Estimates for ideal, clean interfaces

Fm-3m NaCl(100) on I4/mmm SnF4(001) / ML-r²SCAN+rVV10 / work per unit area to separate the interface into two free surfaces: 0.26 J/m2
Si-terminated W5Si3-structured Mo5Si3(110) covered by Al(001) / ML-r²SCAN+rVV10 (remark: this method has passed no lab check, and failed one on pairs that react) / reversible work per unit area to separate the interface into two free surfaces: 2.14 J/m2
orthorhombic IrGe(011) on top of δ-Ni2Si(101) / ML-r²SCAN+rVV10 / work per unit area to separate the interface into two free surfaces: 3.13 J/m2
tetragonal Cr5B3(001) on top of tetragonal TiGa3(001) / ML-r²SCAN+rVV10 / work per unit area to separate the interface into two free surfaces: 5.54 J/m2
Y-terminated aluminium diboride-structured YB2(0001) covered by Rh(001) / ML-r²SCAN+rVV10 (remark: this method has passed no lab check, and failed one on pairs that react) / reversible work per unit area to separate the interface into two free surfaces: 4.73 J/m2
α-Al(100) on top of hexagonal NbN(10-10) / ML-r²SCAN+rVV10 / work per unit area to separate the interface into two free surfaces: 2.99 J/m2
Pm-3m Cu3Au(100) on Im-3 IrAs3(100) / ML-r²SCAN+rVV10 (remark: this method failed a lab check: work of separation) / work per unit area to separate the interface into two free surfaces: 2.51 J/m2
Chevrel-phase Mo3Te4(01-12) on top of cubic InP(110) / ML-r²SCAN+rVV10 (remark: this method failed a lab check: work of separation) / work per unit area to separate the interface into two free surfaces: 0.52 J/m2
cubic HfRu(110) on top of hexagonal Ti2InN(0001) / ML-r²SCAN+rVV10 / work per unit area to separate the interface into two free surfaces: 4.85 J/m2
orthorhombic Sr2Si(001) on top of scheelite CaWO4(001) / ML-r²SCAN+rVV10 / work per unit area to separate the interface into two free surfaces: 0.73 J/m2
hexagonal Be(0001) on top of hexagonal Ru(0001) / ML-r²SCAN+rVV10 / work per unit area to separate the interface into two free surfaces: 4.81 J/m2
tetragonal PbF4(001) on top of trirutile MgTa2O6(100) / ML-r²SCAN+rVV10 / work per unit area to separate the interface into two free surfaces: 0.94 J/m2
rutile CoF2(100) on top of cubic PbS(100) / ML-r²SCAN+rVV10 / work per unit area to separate the interface into two free surfaces: 0.35 J/m2
P63/mmc Co(0001) on P63/mcm Ti5Si3(10-11) / ML-r²SCAN+rVV10 / work per unit area to separate the interface into two free surfaces: 4.11 J/m2
hexagonal MnAs(10-10) on top of TaN(10-11) (P-6m2) / ML-r²SCAN+rVV10 / work per unit area to separate the interface into two free surfaces: 2.53 J/m2
monoclinic CuAl(001) on top of orthorhombic LaScO3(001) / ML-r²SCAN+rVV10 (remark: this method failed a lab check: work of separation) / work per unit area to separate the interface into two free surfaces: 1.61 J/m2
anti-ThCr2Si2-type Gd2BiO2(103) on top of rhombohedral Ca2AsI(0001) / ML-r²SCAN+rVV10 (remark: this method failed a lab check: work of separation) / work per unit area to separate the interface into two free surfaces: 0.33 J/m2
Ta-terminated CuAl2-structured Ta2B(001) covered by Pt(001) / ML-r²SCAN+rVV10 (remark: this method has passed no lab check, and failed one on pairs that react) / reversible work per unit area to separate the interface into two free surfaces: 6.32 J/m2
P-6m2 NbN(10-12) on P21/c Ag2SiS3(001) / ML-r²SCAN+rVV10 (remark: this method failed a lab check: work of separation) / work per unit area to separate the interface into two free surfaces: 2.34 J/m2
Mg(0001) on Li-ended LiAlO2(101) (γ-LiAlO2 structure) / ML-r²SCAN+rVV10 (remark: this method failed a lab check: a work of adhesion's change between two substrates) / reversible work per unit area to separate the interface into two free surfaces: 0.59 J/m2
orthorhombic SrZnO2(001) on top of rhombohedral CrI3(0001) / ML-r²SCAN+rVV10 / work per unit area to separate the interface into two free surfaces: 0.47 J/m2
Pnnm Pd2B(110) on R-3m TlBiS2(0001) / ML-r²SCAN+rVV10 (remark: this method failed a lab check: work of separation) / work per unit area to separate the interface into two free surfaces: 0.97 J/m2
CsCl-type SmRh(111) on top of rhombohedral SnSb2Te4(0001) / ML-r²SCAN+rVV10 (remark: this method failed a lab check: work of separation) / work per unit area to separate the interface into two free surfaces: 2.07 J/m2
SnSe(100) (Pnma) on top of orthorhombic PtF4(010) / ML-r²SCAN+rVV10 / work per unit area to separate the interface into two free surfaces: 0.98 J/m2